Within ML-r²SCAN, a TaAg2(130) slab in Cmcm, orthorhombic is found to have a work function Φ of 4.38 eV.

Cu2BaV2O8 in P21/c was studied in ML-HSE, where its optical dielectric constant equals 3.89.

Within ML-r2SCAN+rVV10, non-crystalline Si0.67P0.19La0.14Ox (remark: a learned potential made the glass) is found to have a per-atom formation energy of -2.96 eV per atom.

BaSi6 on Si(110), with segregated Al was studied in ML-r²SCAN, where its interfacial energy equals 0.39 J m⁻².

Within ML-r2SCAN with HSE06 band edges, Cd2SeTe(110) contacted by TiB2 (remark: this method failed a lab check) is found to have an n-type SBH of -0.24 eV.

Ca2LaCo3Sn3 in C2/c, monoclinic was studied in ML-r²SCAN, where its bulk resistivity at room temperature equals 136 uOhm cm.

Within ML-r²SCAN, neutral V_Lu in LuGeFe in P3m1, trigonal (at the Lu-rich extreme) is found to have a defect formation energy of 3.02 eV.

Within ML-r²SCAN, Ba2YTaO6 in P2_1/c, monoclinic is found to have a low-frequency dielectric constant of 34.8.

Within ML-r2SCAN+rVV10, non-crystalline In–Sn–Se (23 at.% In, 5 at.% Sn and 72 at.% Se) (remark: a learned potential made the glass) is found to have a modulus of elasticity of 25.7 GPa.

Within ML-r²SCAN, a dilute La solute in W in Im-3m is found to have an enthalpy of solution from the pure element of 4.82 eV.

Within an ML model of a dielectric-dependent hybrid + spin-orbit coupling, the BaGe0.5Ti0.5O3–Ba0.5Ca0.5Sn0.75Ti0.25O3 heterointerface on a (001) Sr0.5Pb0.5SnO3 substrate (remark: this method failed a lab check) is found to have a conduction band step from BaTi0.5Ge0.5O3 to Ba0.5Ca0.5Sn0.75Ti0.25O3 of 0.25 eV.

Within ML-r²SCAN, FeIn7GeN8 in R3m, rhombohedral is found to have a predicted VBM–CBM gap of 0.00 eV.

amorphous Ti67Co33 oxynitride with 11% N was studied in ML-r²SCAN (remark: a learned potential made the glass), where its zero-frequency dielectric constant equals 27.1.

non-crystalline Al0.65P0.16Si0.11B0.08Ox was studied in ML-r2SCAN+rVV10 (remark: a learned potential made the glass), where its modulus of elasticity equals 103 GPa.

Y2Ti5Fe7Sn2 in R3m, rhombohedral was studied in ML-r²SCAN, where its plasma energy equals 2.08 eV.

In0.6875Al0.25Ga0.0625As/In0.25Al0.6875Ga0.0625As0.5625Sb0.4375 on InP(110) was studied in ML-HSE06 + spin-orbit coupling (remark: this method failed a lab check), where its valence band step from In0.25Al0.6875Ga0.0625As0.5625Sb0.4375 to In0.6875Al0.25Ga0.0625As equals -0.23 eV.

Within ML-r²SCAN, largely disordered Hf3La on an a-Al2O3 substrate, with 2 interfacial O atoms per nm² (remark: a learned potential made the glass) is found to have an ideal work of separation with unrelaxed surfaces of 3.79 J m⁻².

Within ML-r2SCAN+rVV10, C10H21Cl2B3 in P21 is found to have a hole eff. mass of 14.0 m₀.

amorphous Nb41Cu29Ti21Si9 oxide was studied in ML-r2SCAN+rVV10 (remark: a learned potential made the glass), where its mass density ρm equals 4.41 g/cm3.

Within ML-r2SCAN+rVV10 with HSE06 band edges, Ca3SiO(001) with an orthorhombic BiVO4(010) overlayer is found to have a valence band step from Ca3SiO to BiVO4 of -3.46 eV.

AlSb(110) contacted by ZrZn was studied in ML-r2SCAN with HSE06 band edges (remark: this method failed a lab check), where its n-type SBH equals 0.81 eV.

Na2CaTl2AgSbBr10 in Cmc2_1, orthorhombic was studied in ML-r2SCAN+rVV10, where its hole eff. mass equals 2.32 m₀.

crystalline Zr3Tl on an a-Al2O3 substrate, with 7 interfacial O atoms per nm² was studied in ML-r²SCAN (remark: a learned potential made the glass; this method failed a lab check), where its effective gate work function φm,eff equals 3.60 eV.

Within ML-r²SCAN, SrScB3O7 in Cmm2, orthorhombic is found to have a low-frequency dielectric constant of 10.9.